Estimates for ideal, clean interfaces

* Fm-3m Cs2SnCl6(100) on Pna21 ZnSiN2(010): ML-predicted r2SCAN+rVV10 ideal work of separation 0.3 J/m²
* tetragonal CdGeAs2(100) on a tetragonal AgAlS2(101) substrate: ML-predicted r2SCAN+rVV10 ideal work of separation 0.7 J/m²
* R-3m CaCN2(01-12) on R-3m B6O(0001): ML-predicted r2SCAN+rVV10 ideal work of separation 1.3 J/m²
* hexagonal Al5C3N(0001) on a rhombohedral MoS2(0001) substrate: ML-predicted r2SCAN+rVV10 ideal work of separation 0.8 J/m²
* orthorhombic TiGe2(001) on a λ-LaBO3(100) substrate: ML-predicted r2SCAN+rVV10 (remark: this method failed a lab check: work of separation) ideal work of separation 1.3 J/m²
* P-6m2 MoP(10-10) on Fm-3m BaF2(110): ML-predicted r2SCAN+rVV10 (remark: this method failed a lab check: work of separation) ideal work of separation 0.4 J/m²
* I-42d CuAlSe2(110) on P63/mmc InGaO3(11-20): ML-predicted r2SCAN+rVV10 ideal work of separation 1.4 J/m²
* rhombohedral LiPb(11-20) on a hexagonal Cr2AlC(0001) substrate: ML-predicted r2SCAN+rVV10 ideal work of separation 2.6 J/m²